LaSi3C8 in C2/m | ML-DFT-r2SCAN (remark: without LO-TO splitting) | highest phonon wavenumber at q = 0 (without LO–TO splitting) 1586 cm^-1